ML estimates for real and hypothetical materials (not simulated directly):

AuScHfO4 (Imma) by ML-r²SCAN -> ε_∞ 5.32
Cd14SiS16 (P42_12) by ML-r2SCAN+rVV10 -> incompressibility 65 GPa
(Lu,Y)O_x-inserted amorphous SiO2/HfO2 (inserted cations: 75% Lu, 25% Y) by ML-r²SCAN (remark: a learned potential made the glass; this method failed a lab check; the HfO2 is largely crystalline) -> ΔV_T -0.270 V
Mg2Ga2O5 (Pbcm) by ML-r²SCAN -> formation enthalpy -2.47 eV/atom
crystalline Al3W on amorphous ZrO2 by ML-r²SCAN (remark: a learned potential made the glass) -> work per unit area to separate the interface without relaxation 2.26 J m⁻²
MoB2 (P6/mmm) by ML-r2SCAN, quasi-harmonic to first order -> α_V/3 at 300 K (r2SCAN) 6.9 ppm/K
Cd2Ge2AsP3 (C2), P on As's site, in the growth that favours it most by ML-r2SCAN with HSE06 band edges (remark: further charges may be stable) -> formation energy ΔE_f with the Fermi level at the center of the bandgap -0.08 eV
Rh2O3(II)-type Al2O3, Ni_Al center, under the most favorable growth conditions for the defect by ML-r2SCAN with HSE06 band edges (remark: further charges may be stable) -> formation energy ΔE_f with the Fermi level at the center of the bandgap 0.52 eV
Fddd TiGe2(010) on Immm K2PtS2(011) by ML-r2SCAN+rVV10 with HSE06 band edges (remark: this method failed a lab check) -> n-SBH 1.18 eV
MgNi3H6 (R-3m) by ML-r²SCAN -> formation enthalpy -0.08 eV/atom
Ca2Si (Pnma), P_Si center by ML-HSE06 (remark: further charges may be stable) -> trap level E_t − E_v (1+/0) 0.69 eV
Ca3HfGe4O13 (P2_1/c) by ML-r²SCAN -> formation enthalpy -2.63 eV/atom
CaCo4O7 (C2/c), (310) surface, from the bulk band edges by ML-HSE06 -> valence band maximum below the vacuum level 6.99 eV
AlIn15Ir5Ru24Se15 (P-3m1) by ML-r²SCAN -> incompressibility 138 GPa
Y6Al2PoCO3 (Pm-3m), one carbon and one oxygen atom with their lattice sites swapped, charge: 0 by ML-r²SCAN -> total energy change on exchanging the positions of two nearby atoms 0.28 eV
Sc2GeSi3 (C2221) by ML-r²SCAN -> average linear thermal expansion coefficient at 300 K 12.0 ppm/K
YbLuFe5Ni5 (C2) by ML-r²SCAN -> estimated band-gap energy 0.00 eV
SrSc4 (I4/mmm) by ML-r²SCAN -> ħω_p 1.82 eV
U4Os7Be6 (Im-3m) by ML-r²SCAN -> shear modulus of elasticity 76 GPa
Re(0001)/monolayer TiS3 junction by ML-r2SCAN+rVV10 with HSE06 band edges (remark: this method failed a lab check) -> n-SBH 0.02 eV
crystalline Y3VN4 deposited on amorphous Al2O3 by ML-r²SCAN (remark: a learned potential made the glass; this method failed a lab check) -> EWF 3.26 eV
Pd4S(100)/IrO2(110) by ML-r2SCAN+rVV10 (remark: this method failed a lab check) -> W_sep 2.32 J m⁻²
HfSiS(001)/CdCl2(0001) Schottky contact by ML-r2SCAN+rVV10 with HSE06 band edges (remark: this method failed a lab check) -> n-SBH 0.79 eV
I7H12AlBBr6N2 (P21) by ML-HSE06 -> estimated band-gap energy 2.16 eV
HgAlCrO4 (P4_2/nmc) by ML-DD-r2SCANH with spin-orbit coupling -> estimated band-gap energy 3.03 eV
AgInGe4Se6S4 (C2) by ML-r2SCAN+rVV10 -> estimated band-gap energy 1.52 eV
MnSn2Br6 (C2/m) by ML-r2SCAN+rVV10 -> electron effective mass m* 0.59 m0
CaSiN2 (Pbca), Ni on Ca's site, in the growth that favours it most by ML-r2SCAN with HSE06 band edges (remark: further charges may be stable) -> formation energy ΔE_f with the Fermi level at the center of the bandgap 1.41 eV
Al(111)/BaHCl(001) by ML-r2SCAN+rVV10 (remark: this method failed a lab check) -> W_sep 0.30 J m⁻²
β-In0.5Al1.5O3/β-AlGaO3 interface on a (001) β-Al1.25Ga0.75O3 substrate by an ML model of a dielectric-dependent hybrid with spin–orbit coupling (remark: this method failed a lab check) -> conduction band offset (second layer relative to the first layer) 0.26 eV
Co2Ni2IrRu3Rh4 (Pmm2) by ML-r²SCAN -> formation enthalpy 0.04 eV/atom
PbGe15O32 (P1), (323) surface by ML-r²SCAN -> surface formation energy 1.23 J m⁻²